Learned estimates of DFT results (not simulated directly)

ML-r2SCAN with HSE06's shift run on melt-quenched amorphous hafnium silicon lanthanum oxide (Hf0.75Si0.14La0.11O1.945) (remark: a learned potential made the glass; this method failed a lab check) finished: predicted Tauc band gap = 5.65 eV